Surrogate-model predictions

Formula & Theory & Work of separation [J m⁻²] \\
\hline
I-42d CdSnAs2(101) on I-42d AgInSe2(101) & surrogate r²SCAN+rVV10 & 0.78 \\